{"formula": "takedaite (calcium orthoborate)", "case": "chlorine atom occupying an oxygen lattice site", "xc": "ML-r2SCAN with HSE06 band edges", "remark": "further charges may be stable", "(0/1+) charge transition level above the VBM [eV]": 4.72}
{"formula": "Zn2HgSe3", "sg": "Cmc21", "case": "zinc vacancy", "xc": "ML-DD-RSH-CAM", "remark": "further charges may be stable", "(0/1+) charge transition level above the VBM [eV]": 0.42}
{"formula": "Sc2Ba2Se5", "sg": "C2/m", "case": "selenium on the scandium site", "xc": "ML-r2SCAN with HSE06 band edges", "remark": "further charges may be stable", "(0/1+) charge transition level above the VBM [eV]": 0.64}
{"formula": "Sc4Ba3O9", "sg": "R-3m", "case": "zirconium atom occupying a scandium lattice site", "xc": "ML-DD-RSH-CAM", "remark": "further charges may be stable", "(0/1+) charge transition level above the VBM [eV]": 5.30}
{"formula": "NbBO4", "sg": "I41/a", "case": "oxygen vacancy", "xc": "ML-r2SCAN+rVV10 with HSE06 band edges", "remark": "further charges may be stable", "(0/1+) charge transition level above the VBM [eV]": 3.58}
{"formula": "AgGa3As2Se2", "sg": "P-4m2", "case": "Nd on Ag's site", "xc": "ML-HSE", "remark": "further charges may be stable; 4f levels left out", "(0/1+) charge transition level above the VBM [eV]": 0.96}
{"formula": "iron diselenide", "sg": "Pnnm", "case": "fluorine atom occupying a selenium lattice site", "xc": "ML-HSE", "remark": "further charges may be stable", "(0/1+) charge transition level above the VBM [eV]": 0.25}
{"formula": "OsNa2O4", "sg": "P-62m", "case": "thulium atom occupying an osmium lattice site", "xc": "ML-HSE", "remark": "further charges may be stable; 4f levels left out", "(0/1+) charge transition level above the VBM [eV]": 0.59}
{"formula": "ZnSc2S4", "sg": "Fd-3m", "case": "Zr on Sc's site", "xc": "ML-DD-RSH-CAM", "remark": "further charges may be stable", "(0/1+) charge transition level above the VBM [eV]": 1.98}
{"formula": "Ni3SrO4", "sg": "Cm", "case": "native oxygen interstitial", "xc": "ML-HSE", "remark": "further charges may be stable", "(0/1+) charge transition level above the VBM [eV]": 0.44}
{"formula": "Sr7GeN6", "sg": "Pbcn", "case": "vanadium atom occupying a strontium lattice site", "xc": "ML-HSE", "remark": "further charges may be stable", "(0/1+) charge transition level above the VBM [eV]": 1.95}
{"formula": "Bi2Ba2O7", "sg": "Imma", "case": "selenium atom occupying an oxygen lattice site", "xc": "ML-r2SCAN with HSE06 band edges", "remark": "further charges may be stable", "(0/1+) charge transition level above the VBM [eV]": 1.34}
{"formula": "Fe2SBr2", "sg": "Pc", "case": "Fe vacancy", "xc": "ML-DD-RSH-CAM", "remark": "further charges may be stable", "(0/1+) charge transition level above the VBM [eV]": 0.76}
{"formula": "Cu2MgSi21Se4S39", "sg": "Cm", "case": "silicon on the magnesium site", "xc": "ML-HSE", "remark": "further charges may be stable", "(0/1+) charge transition level above the VBM [eV]": 0.98}
{"formula": "NbLi7SO9", "sg": "P-1", "case": "oxygen vacancy", "xc": "ML-DD-RSH-CAM", "remark": "further charges may be stable", "(0/1+) charge transition level above the VBM [eV]": 5.15}
{"formula": "copper gallium diselenide", "sg": "I-42d", "case": "native gallium interstitial", "xc": "ML-HSE", "remark": "further charges may be stable", "(0/1+) charge transition level above the VBM [eV]": 1.39}
{"formula": "PdBaTeO6", "sg": "P312", "case": "nitrogen atom occupying an oxygen lattice site", "xc": "ML-DD-RSH-CAM", "remark": "further charges may be stable", "(0/1+) charge transition level above the VBM [eV]": 0.98}
{"formula": "GaYTe3", "sg": "Pnma", "case": "silicon atom occupying a gallium lattice site", "xc": "ML-DD-RSH-CAM", "remark": "further charges may be stable", "(0/1+) charge transition level above the VBM [eV]": 1.08}
{"formula": "MoAl2O6", "sg": "P21/c", "case": "aluminum vacancy", "xc": "ML-r2SCAN with HSE06 band edges", "remark": "further charges may be stable", "(0/1+) charge transition level above the VBM [eV]": 1.17}
{"formula": "cesium selenocyanate", "sg": "Pnma", "case": "fluorine atom occupying a selenium lattice site", "xc": "ML-HSE", "remark": "further charges may be stable", "(0/1+) charge transition level above the VBM [eV]": 1.75}
{"formula": "CaCu2S2", "sg": "P321", "case": "Sn on Ca's site", "xc": "ML-r2SCAN+rVV10 with HSE06 band edges", "remark": "further charges may be stable", "(0/1+) charge transition level above the VBM [eV]": 0.31}
{"formula": "BaCa2P2", "sg": "P-3m1", "case": "interstitial Ba", "xc": "ML-r2SCAN+rVV10 with HSE06 band edges", "remark": "further charges may be stable", "(0/1+) charge transition level above the VBM [eV]": 2.14}
{"formula": "Hf2N2S", "sg": "Immm", "case": "phosphorus atom occupying a sulfur lattice site", "xc": "ML-r2SCAN with HSE06 band edges", "remark": "further charges may be stable", "(0/1+) charge transition level above the VBM [eV]": 0.57}
{"formula": "In2Sr3P4", "sg": "C2/c", "case": "native indium interstitial", "xc": "ML-r2SCAN with HSE06 band edges", "remark": "further charges may be stable", "(0/1+) charge transition level above the VBM [eV]": 1.44}